Machine-learning estimates, not calculations

Within ML-HSE06 hybrid DFT, a missing Al atom paired with Fe at an interstitial site in AlAs (remark: shallow levels aren't counted) is found to have a (1-/2-) thermodynamic transition level below the conduction band edge of 0.54 eV.
Within ML-estimated HSE06 hybrid DFT, a Ba-on-Hf substitution paired with Co at an interstitial site in polar orthorhombic HfO2 (Pca2_1) (remark: shallow levels aren't counted) is found to have a (1-/2-) thermodynamic transition level below the conduction band edge of 1.4 eV.
Substitutional Pd paired with Ni at an interstitial site in Si was studied in surrogate HSE06 hybrid DFT (remark: shallow levels aren't counted), where its (1+/0) thermodynamic transition level below the conduction band edge equals 0.87 eV.
Within ML-predicted HSE06 hybrid DFT, a Mo-on-In substitution paired with a missing As atom in CuAu-I ordered InGaAs2 (P-4m2) (chemically ordered alloy) (remark: shallow levels aren't counted) is found to have a (1+/0) thermodynamic transition level below the conduction band edge of 0.09 eV.
Within surrogate HSE06 hybrid DFT, a B-on-Si substitution paired with a Li-on-Si substitution in α-quartz SiO2 (P3_221) (remark: shallow levels aren't counted) is found to have a (3-/4-) thermodynamic transition level below the conduction band edge of 2.23 eV.
An O-on-N substitution paired with a Zn-on-B substitution in h-BN was studied in estimated HSE06 hybrid DFT (remark: shallow levels aren't counted), where its (1+/0) thermodynamic transition level below the conduction band edge equals 5.17 eV.
An I-on-O substitution paired with a Si-on-La substitution in hexagonal La2O3 was studied in ML-HSE06 hybrid DFT (remark: shallow levels aren't counted), where its (4+/2+) thermodynamic transition level below the conduction band edge equals 4.46 eV.
A Ga-on-Si substitution paired with a Nb-on-Hf substitution in hafnon (HfSiO4) was studied in ML-predicted HSE06 hybrid DFT (remark: shallow levels aren't counted), where its (0/1-) thermodynamic transition level below the conduction band edge equals 3.04 eV.
Ba on Zr's site next to Zn on Hf's site in HfZrO4 (Pc) (an ordered alloy) was studied in ML-estimated HSE06 hybrid DFT (remark: shallow levels aren't counted), where its (0/2-) thermodynamic transition level below the conduction band edge equals 4.3 eV.
A Ti-on-Al substitution paired with a W-on-Al substitution in AlN was studied in ML-HSE06 hybrid DFT (remark: shallow levels aren't counted), where its (3+/2+) thermodynamic transition level below the conduction band edge equals 3.73 eV.
Within ML-estimated HSE06 hybrid DFT, a Li-on-Mg substitution paired with a S-on-O substitution in MgO (remark: shallow levels aren't counted) is found to have a (0/1-) thermodynamic transition level below the conduction band edge of 5.2 eV.
A C-on-O substitution paired with a Fe-on-Zr substitution in monoclinic ZrO2 (P2_1/c) was studied in ML-estimated HSE06 hybrid DFT (remark: shallow levels aren't counted), where its (4+/2+) thermodynamic transition level below the conduction band edge equals 2.68 eV.
Within ML-HSE06 hybrid DFT, Cr at an interstitial site paired with Ni at an interstitial site in GaAs (remark: shallow levels aren't counted) is found to have a (2+/1+) thermodynamic transition level below the conduction band edge of 1.21 eV.
An As-on-Zn substitution paired with a S-on-O substitution in ZnO was studied in estimated HSE06 hybrid DFT (remark: shallow levels aren't counted), where its (2+/1+) thermodynamic transition level below the conduction band edge equals 1.23 eV.
Zn on Ca's site next to interstitial N in CaF2 (Fm-3m) was studied in ML-estimated HSE06 hybrid DFT (remark: shallow levels aren't counted), where its (3+/2+) thermodynamic transition level below the conduction band edge equals 8.41 eV.
A Li-on-Be substitution paired with a missing O atom in wurtzite BeO was studied in estimated HSE06 hybrid DFT (remark: shallow levels aren't counted), where its (1-/3-) thermodynamic transition level below the conduction band edge equals 0.56 eV.